Surrogate-model predictions

ML-estimated r2SCAN+rVV10 run on P21/m MoTe2(001) on P-3m1 Ta2C(10-10) finished: work per unit area to separate the interface into two free surfaces = 1.91 J m⁻²
ML-estimated r2SCAN+rVV10 run on C2/m Ti8Se3(001) on F-43m GaP(110) (remark: this method failed a lab check: work of separation) finished: work per unit area to separate the interface into two free surfaces = 2.1 J m⁻²
ML-estimated r2SCAN+rVV10 run on P6/mmm TaB₂(101̄2)/Pm3̄m YMg(100) stack finished: work per unit area to separate the interface into two free surfaces = 3.4 J m⁻²
ML-estimated r2SCAN+rVV10 run on P3̄m1 SiTe₂(101̄0)/Cmcm YGe(111) stack finished: work per unit area to separate the interface into two free surfaces = 1.17 J m⁻²
ML-estimated r2SCAN+rVV10 run on P63/mmc MoTe2(0001) on I4/mmm Ba2ZnN2(001) finished: work per unit area to separate the interface into two free surfaces = 0.56 J m⁻²
ML-estimated r2SCAN+rVV10 run on film of AgMg(110) on fluorite-type CdF₂(111) (remark: this method failed a lab check: a work of adhesion's change between two substrates) finished: reversible work per unit area to separate the interface into two free surfaces = 1.51 J m⁻²
ML-estimated r2SCAN+rVV10 run on I4̄ ZnGa₂S₄(100)/Fm3̄m BaS(100) stack finished: work per unit area to separate the interface into two free surfaces = 0.32 J m⁻²
ML-estimated r2SCAN+rVV10 run on Pm3̄m YZn(111)/R3̄c NaNO₃(0001) stack (remark: this method failed a lab check: work of separation) finished: work per unit area to separate the interface into two free surfaces = 2.09 J m⁻²